Estimates, from a fitted model

Columns: ML-estimated thermal conductivity κ [W/mK]; ML-estimated atomic volume [Å³ per atom]; ML-estimated formation energy [eV/atom]; ML-estimated highest zone-center phonon frequency [cm-1]; ML-estimated polycrystalline Young's modulus [GPa]
TbMg2Bi2, 3.5 29.3 -0.60 227 67
K3HS (#221), 2.0 26.9 -0.90 744 29.2
Cd0.01Zn0.99O, 27 12.08 -1.80 554 116
Cd0.2Ca0.8F2, 3.0 13.30 -3.86 397 101
YBrO, 3.9 20.2 -3.31 528 66
HoCoSb, 2.1 20.0 -0.75 225 132
TiAg2F6, 0.78 13.84 -2.47 641 27.4
Ho1.99Cu0.01O3, 9 14.81 -3.91 602 177
Y3Co5O12, 7.7 10.78 -2.36 714 230
Ga2Ge3PdZn, 20 18.25 -0.24 267 109
CrOF, 8 10.75 -2.65 685 181
AsMgSe, 3.8 23.2 -0.89 321 62
ZnS2O5, 2.1 13.95 -1.43 1106 40.4
NiTiAs (#216), 5.1 13.81 -0.78 313 190
RbGdGeTe4, 0.65 35.7 -0.93 239 24.7
ZrPtP9Ir3, 11 15.58 -0.81 506 258
AgBi0.75Gd0.25SeO, 0.57 19.23 -1.02 414 71
Li2O6WZr, 3.4 10.68 -2.77 883 177
Fe3CuAs2S9, 2.2 20.0 -0.40 442 56
RuPdO4 (#63), 10 10.86 -0.80 705 170
ZnSnS2 (#62), 1.8 22.3 -0.67 325 56
RbAg2I3, 0.16 37.7 -0.78 142 13.6
Zr1.85Ti0.15NiAs2, 5.4 17.13 -1.08 289 182
Ca3GaSb3, 1.5 29.4 -0.92 241 59